Learned estimates of DFT results for possibly hypothetical materials:

crystal; symmetry; system; theory; remark; result
monoclinic Nb₂Mn₃P₂; C2/m, no. 12; -; ML-r2SCAN; -; imaginary part of the dielectric constant due to interband transitions at 5 eV 10
tetragonal SbPt₆Ag; P4/mmm, no. 123; -; ML-r2SCAN; probably metallic, and in good metals electrons carry most of the heat; glass limit of κ_lat 0.65 W m-1 K-1
rhombohedral Ba₄MnRe₂O₁₂; R-3m, no. 166; -; ML-r2SCAN; -; universal elastic anisotropy index 0.5
orthorhombic Ba₂FeSbSe₅; Pnma, no. 62; -; ML-r²SCAN+rVV10 and PBEsol+U; -; real part of the refractive index 2.9
triclinic Rb₂Tl₂GePdSe₃₂; P-1, no. 2; -; ML-r²SCAN+rVV10 shifted to the HSE06 gap; -; α_direct at λ = 589 nm 11 per μm
Ta3CoN; Cmcm; -; ML-r2SCAN; -; mass per unit volume 15 g/cc
YRhBi2; Cmcm; neutral Y vacancy; ML-r2SCAN; -; change in net spin moment caused by a single vacancy 0.00 μB
orthorhombic Sc₂AgS; Cmcm, no. 63; -; ML-r2SCAN; -; maximum plasma energy ħω_p 4.1 eV
tetragonal V₂Ga₃Ag; P4/mmm, no. 123; -; ML-r2SCAN; -; energy gain of the FM state over the most stable alternative spin configuration -92 meV per magnetic atom
orthorhombic C₂H₆N₄O₄AsRb; Fdd2, no. 43; -; ML-r²SCAN+rVV10 and r²SCAN; -; thin-film piezo coefficient e31f (max.) 0.08 C/m2
rhombohedral BaFe₁₄Cu₇Sn₉; R3m, no. 160; -; ML-r2SCAN; -; localised surface plasmon Q factor (−ε1/ε2) for 633 nm light 0.1
LiGe2O5; Cmc21; -; ML-r²SCAN+U and HSE06; -; largest longitudinal piezoelectric charge coefficient 5 pC/N
In₀.₀₆₂₅Al₀.₆₂₅Ga₀.₃₁₂₅As₀.₉₃₇₅P₀.₀₆₂₅/In₀.₆₈₇₅Ga₀.₃₁₂₅As₀.₅P₀.₅ heterojunction, strained to InP (001); -; -; ML-HSE06 + SOC; -; predicted bandgap of In₀.₆₈₇₅Ga₀.₃₁₂₅As₀.₅P₀.₅ 1.0 eV
LiZn4Sb3; P4/mmm; -; ML-r²SCAN+rVV10; -; cohesive energy Ec 2.2 eV/atom
cubic K₄Al₃Ge₃O₁₂Br; P-43n, no. 218; at 300 kelvin; ML-r2SCAN; -; phonon thermal conductivity for a grain size of 100 nm 1.4 W m-1 K-1
tetragonal Ag₂TiPbO₅; P4/nmm, no. 129; -; ML-r2SCAN; -; r2SCAN band gap without spin-orbit coupling 0.4 eV